Approximate values from a learned model for real and hypothetical materials (not calculations):

Formula; Space group; Case; Method; Remark; Result
MgFeV(As2O7)2; P1; -; ML-r²SCAN+U; without LO-TO splitting; maximum zone-center phonon frequency (no LO-TO splitting) 965 cm^-1
TaSb2 (001) (C2/m)/CrO2 (100) (P4_2/mnm); -; -; ML-r²SCAN+rVV10; this method failed a lab check; work of separation 3.46 J/m²
CdZn4Se5; P3m1, no. 156; -; ML-DFT (r2SCAN); without LO-TO splitting; maximum zone-center phonon frequency (no LO-TO splitting) 249 cm^-1
Nb (110)/LaGaO3 (120) (orthorhombic perovskite type) interface; -; -; ML-r²SCAN+rVV10 with HSE06 band edges; -; electron barrier height 1.74 eV
In3GaO6; Ia-3, no. 206; point defect V_In^{0}, In-rich conditions; ML-DFT (r2SCAN); -; formation energy 8.27 eV
Sr2NiSnO6; C2/m, no. 12; -; ML-r²SCAN+U; -; bulk modulus 154 GPa
In0.25Ga0.75As0.75Sb0.25/Al0.5625Ga0.4375As0.125Sb0.875 heterojunction (substrate: In0.25Al0.75Sb(001)); -; -; ML-HSE06 + SOC; this method failed a lab check; valence band offset of the first layer with respect to the second layer 0.14 eV
ScWC2; Fd-3m, no. 227; (311) face; ML-DFT (r2SCAN); -; surface energy per unit area 2.07 J/m²